Task: estimate the ML-r2SCAN+rVV10 with HSE06 band edges result for Cl on Se's site in TeSe5 (C2) (in the growth that favours it most) (remark: further charges may be stable).
Answer: formation energy with Fermi level in mid gap 1.32 eV

Task: estimate the ML-r2SCAN with HSE06 band edges result for Se on P's site in ZnSiAsP (Cc) (in the growth that favours it most) (remark: further charges may be stable).
Answer: formation energy with Fermi level in mid gap 0.81 eV

Task: estimate the ML-r2SCAN with HSE06 band edges result for interstitial Al in AgAlS2 (I-42d) (in the growth that favours it most) (remark: further charges may be stable).
Answer: formation energy with Fermi level in mid gap 3.89 eV

Task: estimate the ML-r2SCAN+rVV10 with HSE06 band edges result for tellurium-site antimony in BaTe2 (barium ditelluride) (#140) (growth conditions most conducive to defect formation) (remark: further charges may be stable).
Answer: formation energy with Fermi level in mid gap 1.26 eV

Task: estimate the ML-r2SCAN with HSE06 band edges result for magnesium-site sodium in Mg2(Se2O5)(SeO3) (#2) (growth conditions most conducive to defect formation) (remark: further charges may be stable).
Answer: formation energy with Fermi level in mid gap 0.10 eV

Task: estimate the ML-r2SCAN with HSE06 band edges result for Mg on Cu's site in Sr4Mg2Cu4Si2Se3O8 (P4) (in the growth that favours it most) (remark: further charges may be stable).
Answer: formation energy with Fermi level in mid gap 2.47 eV

Q: What does ML-r2SCAN with HSE06 band edges give for bismuth-site lead in BiMgVO5 (#14) (growth conditions most conducive to defect formation) (remark: further charges may be stable)?
A: The formation energy with Fermi level in mid gap is 0.43 eV.

Task: estimate the ML-r2SCAN with HSE06 band edges result for sulfur-site fluorine in SrY2S4 (#62) (growth conditions most conducive to defect formation) (remark: further charges may be stable).
Answer: formation energy with Fermi level in mid gap -0.27 eV

Q: What does an ML model of the study of a defect (r2SCAN, against HSE06's band edges) give for interstitial palladium in ordered Hf0.75Zr0.25O2 (#2) (remark: further charges may be stable)?
A: The defect's formation energy in mid-gap, under the growth that favours it is 3.98 eV.

Task: estimate the ML-r2SCAN with HSE06 band edges result for oxygen-site nitrogen in In7GeIrO8 (#216) (growth conditions most conducive to defect formation) (remark: further charges may be stable).
Answer: formation energy with Fermi level in mid gap 1.88 eV

Task: estimate the ML-r2SCAN+rVV10 with HSE06 band edges result for Mg on Sb's site in CuSbS3 (R-3) (in the growth that favours it most) (remark: further charges may be stable).
Answer: formation energy with Fermi level in mid gap 1.77 eV

Q: What does ML-r2SCAN with HSE06 band edges give for gallium-site magnesium in LaGaO3 (lanthanum gallate) (#167) (growth conditions most conducive to defect formation) (remark: further charges may be stable)?
A: The formation energy with Fermi level in mid gap is -0.67 eV.

Task: estimate the ML-r2SCAN with HSE06 band edges result for interstitial calcium in Ca4Ga6O13 (#217) (growth conditions most conducive to defect formation) (remark: further charges may be stable).
Answer: formation energy with Fermi level in mid gap -0.60 eV

Q: What does ML-r2SCAN+rVV10 with HSE06 band edges give for calcium-site lanthanum in CaSe (calcium selenide) (#225) (growth conditions most conducive to defect formation) (remark: further charges may be stable)?
A: The formation energy with Fermi level in mid gap is -0.69 eV.

Task: estimate the ML-r2SCAN+rVV10 with HSE06 band edges result for a sulfur-on-hafnium antisite defect in ScInHfS5 (#141) (growth conditions most conducive to defect formation) (remark: further charges may be stable).
Answer: formation energy with Fermi level in mid gap 1.89 eV

Task: estimate the ML-r2SCAN+rVV10 with HSE06 band edges result for interstitial hydrogen in ordered Ga0.75Al0.25Sb (#215) (growth conditions most conducive to defect formation) (remark: further charges may be stable).
Answer: formation energy with Fermi level in mid gap 1.94 eV